Estimated by a model fitted to DFT

tetragonal AgAlS2(101) covered by cubic ScSe(100)
functional: ML-r2SCAN+rVV10
remark: this method failed a lab check: work of separation
work of separation W_sep: 0.71 J/m^2

Co(0001)/Sb2O3(100) interface
functional: ML-r2SCAN+rVV10
remark: this method failed a lab check: a work of adhesion's change between two substrates
work of separation W_sep: 0.67 J/m^2

P4/mmm FePd(001) on Cmcm BaPdS2(010)
functional: ML-r2SCAN+rVV10
remark: this method failed a lab check: work of separation
work of separation W_sep: 1.75 J/m^2

hexagonal SrAg5(0001) covered by cubic ZrRh3(111)
functional: ML-r2SCAN+rVV10
work of separation W_sep: 2.93 J/m^2